Neural-network predictions for possibly hypothetical materials:

We ran ML-r2SCAN+rVV10 on triclinic CuB10N4H4Te4Cl2 (P-1) and found that its effective mass of holes is 1.13 m_0.
We ran ML-r2SCAN+rVV10 on monoclinic Ba2HOI (C2/m) and found that its effective mass of holes is 4.8 m_0.
When tetragonal BaSc6ZnSiO13 (P-4) is calculated with ML-DFT (r2SCAN), the effective mass of holes is 5.8 m_0.
When Ca7SBr6Cl6 (Pn-3m) is calculated with ML-r2SCAN+rVV10, the effective mass of holes is 2.41 m_0.
We ran ML-r2SCAN+U on triclinic MnIn2F8 (P-1) and found that its effective mass of holes is 12.5 m_0.
When monoclinic C10H11CrNO2 (P21/m) is calculated with ML-r2SCAN+rVV10, the effective mass of holes is 20.8 m_0.
We ran ML-r2SCAN+rVV10 on 6H-perovskite Ba3MgSb2O9 and found that its effective mass of holes is 2.24 m_0.
When monoclinic Ba3SrGeTe2 (P21/c) is calculated with ML-r2SCAN+rVV10, the effective mass of holes is 2.35 m_0.
When monoclinic Ag3TlF6 (P21/c) is calculated with ML-r2SCAN+rVV10, averaged at 300 K, the average effective mass of holes is 8.2 m_0.
We ran ML-r2SCAN+rVV10 on C12H12N2O4 (Pnma) and found that its effective mass of holes is 6.4 m_0.
When tetragonal ZnCdFe2S5 (I-4) is calculated with ML-DFT (r2SCAN), the effective mass of holes is 1.92 m_0.
We ran ML-r2SCAN+rVV10 on In3Te4Br (C2) and found that its effective mass of holes is 0.70 m_0.